ML estimates for real and hypothetical materials (not first-principles results).

ML-r2SCAN predicts that the (001) surface plane of tetragonal AgSb₅S₈ in P-42m, No. 111 has an ionization potential of 5.48 eV.